Ba6SbAs2Rh3O18 in No. 123 / ML-r2SCAN+U / hole mass: 2.7 mₑ
Ra2SnWO6 in I4/mmm / ML-r2SCAN+U / shear modulus G: 54 GPa
mullite-type Al5O6(BO3), (100) surface, from the bulk band edges / ML-r2SCAN+rVV10 / valence band maximum below the vacuum level: 8.3 eV
amorphous P0.8Al0.2O2.3 on Si / ML-r2SCAN with hybrid band edges (remark: a learned potential made the glass; this method failed a lab check) / electron tunneling barrier: 3.7 eV
Zn2As2O7 in No. 14, neutral zinc vacancy, Zn-rich / ML-r2SCAN / formation energy E_f: 7.0 eV
a-Ge24Sb17Se51Si8 / ML-HSE06 (remark: a learned potential made the glass) / predicted band gap Eg excluding band-tail states: 1.8 eV
ML WSe2 covered by a-La0.9Nb0.1O1.6 / ML-r2SCAN with hybrid band edges (remark: a learned potential made the glass; this method failed a lab check) / electron tunneling barrier: 3.0 eV
RhSF in No. 156 / ML-r2SCAN and r2SCAN+rVV10 / high-frequency dielectric constant: 9
SrSi7PtN8O5 in No. 2 / ML-r2SCAN / B0: 111 GPa
Si (111) contacted by PtBi / ML-r2SCAN with HSE06 band edges (remark: this method failed a lab check) / Schottky barrier height for electrons: 0.7 eV
Cs6IBr5 in No. 13 / ML-r2SCAN+rVV10 / CBM effective mass: 0.4 mₑ
Pt7Fe2Te2 in Imm2 / ML-r2SCAN / B0: 135 GPa
Mo2O4(P2O7) in Pnma, interstitial Co / ML-DD-RSH-CAM (remark: further charges may be stable) / (0/+) CTL above the VBM: 4.7 eV
HgCd2ZnS4 in I212121 / ML-HSE06 / formation enthalpy: -0.7 eV atom⁻¹
MgNi2F6 in No. 162 / ML-HSE06 / high-frequency dielectric constant: 2.3
Zr2TeN(0001) in No. 194 / ML-LDA / surface energy per unit area: 1.1 J/m^2
FeAl2(PO4)3 in C2, (10-1) surface, from the bulk band edges / ML-r2SCAN+U / valence band maximum below the vacuum level: 8.2 eV
Ca0.5Pb0.5SnO3/La0.5Y0.5Al0.75Lu0.25O3 interface on SrTiO3(001) / an ML model of a dielectric-dependent hybrid + SOC (remark: this method failed a lab check) / hole barrier from Ca0.5Pb0.5SnO3 into La0.5Y0.5Al0.75Lu0.25O3: 0.8 eV
ordered CdSe0.8S0.2(01-12) in No. 156 / ML-r2SCAN+rVV10 / surface energy per unit area: 0.4 J/m^2
Sc8P16Ir9Au3 in No. 8 / ML-r2SCAN+rVV10 / B0: 160 GPa
KGaH2 in No. 62 / ML-r2SCAN / CBM effective mass: 0.4 mₑ
Pr4Cu3Bi8 in No. 58 / ML-HSE06 (remark: 4f levels left out) / predicted bandgap: 0.0 eV
a-Ag9Ga11S54Te26 / ML-r2SCAN with HSE06's shift (remark: a learned potential made the glass; this method failed a lab check) / predicted optical band gap (Tauc): 0.8 eV
Ba3ScBi3 in No. 64 / ML-r2SCAN+rVV10 / hole mass: 0.9 mₑ
Li7I8 in No. 5 / ML-r2SCAN+D4 (remark: without LO-TO splitting) / highest optical phonon frequency at Γ: 316 1/cm
FeSe in No. 129 / ML-r2SCAN+rVV10 / orientation-averaged linear expansion coefficient α(300 K): 15 ×10⁻⁶ K⁻¹
a-Ge5La27Se68 / an ML model of a learned potential / specific mass: 5.3 g/cm^3
Cs3W2N5 in I41 / ML-r2SCAN / predicted bandgap: 2.3 eV
ML SnO/Nb (110) / ML-r2SCAN+rVV10 / unrelaxed separation energy per unit area: 1.6 J/m^2
Ba17In7Sb7Te4Pb in Fm-3m, at 300 K / ML-r2SCAN+rVV10 / monoisotopic lattice thermal conductivity: 1.0 W/(m·K)
LiCaSb in F-43m, Sb vacancy / ML-r2SCAN+rVV10 with HSE06 band edges (remark: further charges may be stable) / acceptor ionization energy (-/0): 1.8 eV
a-Si0.42Zn0.29Pb0.29O1.42 / ML-r2SCAN+rVV10 (remark: a learned potential made the glass) / Young's modulus E: 51 GPa